These calculated values have been blurred a little, so none is exact

Calculations on nitrogen at an oxygen site paired with a missing oxygen atom in monoclinic HfO2 with approximate HSE06 yield a pair binding energy (N_O(-1) + v_O(+2) → N_O–v_O(+1)) of 1.07 eV.
With approximate HSE06, we obtain for Al in place of one Si atom paired with substitutional C on the Si sublattice in 4H-SiC a pair binding energy for a Fermi level at the valence band's top of 0.34 eV.
With approximate HSE06, we obtain for Mg on the Al sublattice directly beside a single Mg atom replacing Al in wurtzite AlN (P63mc) a charge-conserving binding energy for Mg_Al(0) + Mg_Al(0) → Mg_Al–Mg_Al(0) of 0.02 eV.
Calculations on a V_In vacancy paired with a H atom at an interstitial site in bixbyite In2O3 (Ia-3) with approximate HSE06 (remark: the host may rearrange around v_In–H_i(+2); the host may rearrange around v_In(+1)) yield a stabilization energy of the pair in v_In(+1) + H_i(+1) → v_In–H_i(+2) of 0.79 eV.
With approximate HSE06, we obtain for Hf replacing a Si atom next to N substituting for O in alpha-quartz SiO2 (P3221) a binding energy (positive if they attract) (Hf_Si(0) + N_O(+1) → Hf_Si–N_O(+1)) of -0.14 eV.
Calculations on the Sr-on-Hf substitution immediately neighbouring Mg at a site normally held by Hf in HfZrO4 (Pc) (an ordered alloy) with approximate HSE06 (remark: the host may rearrange around Mg_Hf(0)) yield a defect-pair binding energy for Mg_Hf(0) + Sr_Hf(0) → Mg_Hf–Sr_Hf(0) of 0.95 eV.
Calculations on an extra, interstitial H atom beside a missing C atom in diamond with approximate HSE06 (remark: v_C–H_i(-3) may not be converged) yield a binding energy (positive if they attract) (v_C(-2) + H_i(-1) → v_C–H_i(-3)) of 5.13 eV.
Calculations on a nearest-neighbor pair of an extra, interstitial O atom and Ti on the Ga site in beta-Ga2O3 (C2/m) with approximate HSE06 yield a binding energy (positive if they attract) (Fermi level at mid-gap) of 0.46 eV.
Calculations on a nearest-neighbor pair of a missing N atom and substitutional Hf on the Si sublattice in β-Si3N4 (P63/m) with approximate HSE06 yield a charge-conserving binding energy for Hf_Si(-1) + v_N(-1) → Hf_Si–v_N(-2) of 2.04 eV.
Calculations on C in place of one O atom paired with a vacancy on the O site in sapphire (Al2O3) with approximate HSE06 yield an energy gain upon C_O(0) + v_O(+2) → C_O–v_O(+2) of 0.89 eV.